About these data: all values are estimated by a machine-learned model of the named method and are neither calculated nor measured. Some random noise has been added.

The ML-estimated r2SCAN data give the relaxed separation work (lower of the values for leaving the impurity on the film or on the substrate) for Cu(111) bonded to anti-anatase-type Mo2N(001) with Al at 6.5 atoms per nm² in between (remark: not checked against measurements) as about 2.62 J/m².
The relaxed work of separation (impurity left on the energetically preferred surface) that ML-estimated r2SCAN+rVV10 assigns to Sb(0001) on Ta-ended ε-Fe2N-type Ta2N(0001) with 11.0 S atoms per square nanometre where the two meet (remark: this method has passed no lab check, and failed one on pairs that react) is about 0.6 J/m2.
System: a defect pair in GaN with substitutional Mg on the Ga site next to the Br_N substitutional defect; functional: ML-estimated HSE06; neutral-pair binding energy: about 4.3 eV.
ML-estimated HSE06 | the defect in germanium made by adding the Ag_i defect to a monovacancy with three Se substituted in its first shell | trapping energy (energy released when the neutral cluster binds one more neutral interstitial) | 2.36 eV
For the first-neighbour pair formed by the Mn interstitial and Pt at an interstitial site in CdTe (F-43m), the pair dissociation energy (energy needed to split the neutral pair into isolated neutral defects) expected from ML-estimated HSE06 is 1.2 eV.
Here the defect binding energy (pair and separate parts all uncharged, positive means bound) for a defect pair in germanium with the Na_Ge substitutional defect next to one Mo atom in an interstitial position is given by ML-estimated HSE06 as about 2.5 eV.
ML-estimated r2SCAN+rVV10 relaxed work of separation (impurity left on the energetically preferred surface) for Ba(110) deposited over 4.7 atoms/nm² of Cl on MgO(001) (rock salt structure) (remark: this method failed a lab check: a work of adhesion's change between two substrates): 0.2 J/m².
Evaluating the defect-pair binding energy (all species neutral, positive for attraction) for S at an interstitial site with P on the O sublattice as its nearest neighbour in Y2O3 (Ia-3) with ML-estimated HSE06 gives about 2.6 eV.
If you need the defect-defect binding energy for a defect pair in TiO2 (I41/amd) with the Ta_i defect next to Ti at an interstitial site (remark: all defects neutral), ML-estimated HSE06 gives -0.7 eV.
The entry for one B atom in an interstitial position immediately neighbouring one Mo atom in an interstitial position in zircon, ZrSiO4 (remark: all defects neutral) records the ML-estimated HSE06 pairwise binding energy as 1.71 eV.
For a cluster of one Bi and one B substituted next to a vacancy in silicon (remark: all defects neutral), we find the ML-estimated HSE06 total binding energy to be 2.8 eV.
What does ML-estimated HSE06 give for the total neutral-cluster binding energy of a vacancy decorated with two C and one Be on adjacent substitutional sites in silicon? 2.75 eV.
The predicted total association energy (energy released when the vacancy and all dopants come together, all species neutral) for a monovacancy with two C and two In substituted in its first shell in silicon, using ML-estimated HSE06, is about 3.9 eV.
